Estimated by a model fitted to DFT

[ML-DFT (r2SCAN)] GaP (F-43m), Pd migration by the interstitial mechanism, zinc-blende, charge +2: migration barrier = 0.83 eV
[ML-estimated DFT (r2SCAN)] Ru (P63/mmc), P migration by the vacancy mechanism, hcp, on Ru's site, paired with a vacancy of Ru: migration barrier = 1.71 eV
[ML-predicted DFT (r2SCAN)] germanium (Fd-3m, No. 227), Si_{i} migration, diamond-cubic, charge state +2: migration barrier = 1.07 eV
[ML-predicted DFT (r2SCAN)] C (Fd-3m), Ag migration by the vacancy mechanism, diamond-cubic, on C's site, paired with a vacancy of C, charge +1: migration barrier = 7.83 eV
[estimated DFT (r2SCAN)] nickel disilicide (Fm-3m, No. 225), Ni-vacancy-assisted migration of Ni-site F, fluorite-type: migration barrier = 2.75 eV
[estimated DFT (r2SCAN)] calcium difluoride (Fm-3m, No. 225), Ca-vacancy-assisted migration of Ca-site Zr, fluorite-type, charge state 0: migration barrier = 2.7 eV
[ML-estimated DFT (r2SCAN)] zirconium oxide (P21/c, No. 14), Lu_{i} migration, monoclinic, charge state +3: migration barrier = 2.09 eV
[surrogate DFT (r2SCAN)] YF3 (Pnma), Hf migration by the interstitial mechanism, orthorhombic, charge 0: migration barrier = 1.08 eV
[ML-predicted DFT (r2SCAN)] carborundum (P63mc, No. 186), Mg_{i} migration, 4H, charge state +2: migration barrier = 2.46 eV
[surrogate DFT (r2SCAN)] zinc monoxide (P63mc, No. 186), S_{i} migration, wurtzite, charge state -2: migration barrier = 1.07 eV
[estimated hybrid DFT (HSE06)] MoS2 (P63/mmc), Ta migration by the interstitial mechanism, bulk 2H, charge +3: migration barrier = 1.52 eV
[estimated DFT (r2SCAN)] titanium(IV) oxide (P42/mnm, No. 136), Co_{i} migration, rutile, charge state +2: migration barrier = 1 eV
[surrogate hybrid DFT (HSE06)] zinc(II) sulfide (F-43m, No. 216), Zn-vacancy-assisted migration of Zn-site Re, zinc-blende, charge state -1: migration barrier = 1.91 eV
[ML-estimated DFT (r2SCAN)] Al (Fm-3m), Ti migration by the vacancy mechanism, fcc, on Al's site, paired with a vacancy of Al: migration barrier = 1.46 eV
[ML-DFT (r2SCAN)] YOF (R-3m), C migration by the interstitial mechanism, rhombohedral, charge 0: migration barrier = 1.64 eV
[surrogate DFT (r2SCAN)] tin(II) oxide (P4/nmm, No. 129), Nb_{i} migration, tetragonal, charge state +5: migration barrier = 1.43 eV